formula, symmetry, system, functional, remark, result
amorphous SiO2/HfO2 stack with an oxide layer whose cations are 75% barium and 25% scandium, -, -, ML-r²SCAN, a learned potential made the glass; this method failed a lab check; the HfO2 is largely crystalline, threshold shift -1.13 V
YbBi2O4I, P4/mmm, -, ML-r²SCAN, -, mean electron mass 27 m_e
"InAs–In0.875Al0.125Sb heterointerface, coherently strained to (110)-oriented InSb", -, -, ML-HSE06 + SOC, this method failed a lab check, hole barrier from the first layer into the second -0.2 eV
KCdP3O9, Pnma, O vacancy, ML-HSE06, further charges may be stable, transition level above valence band (+1/0) 1.9 eV
amorphous As62Ti33Mg5 oxide, -, -, ML-HSE06, a learned potential made the glass, estimated gap with tail states 4.3 eV
GaZn2Ge, P3m1, -, ML-PBEsol, -, phonon-limited resistivity at 300 K 15 μΩ cm
La5Ir8B8, "I4/mmm, no. 139", -, ML-r²SCAN+rVV10, -, shear modulus 79 GPa
GeTe2, "P21/c, no. 14", temp. 300 K, ML-r²SCAN+rVV10, -, isotopically pure lattice thermal conductivity 0.6 W/(m K)
BaSr3Te4, "Pm-3m, no. 221", -, ML-r²SCAN+rVV10, without LO-TO splitting, top optical phonon 132 cm-1
SrF2(111) (fluorite type) covered by Pb(111), -, -, ML-r²SCAN+rVV10 with HSE06 band edges, -, electron barrier 3.4 eV
Zr3Zn4CuRh4, P4/mmm, (111) surface, ML-r²SCAN, -, work function 4.1 eV
"BaHf0.75Ti0.25O3–NaSbO3 heterointerface, coherently strained to (001)-oriented SrTiO3", -, -, an ML model of a dielectric-dependent hybrid + SOC, this method failed a lab check, hole barrier from the first layer into the second 0.6 eV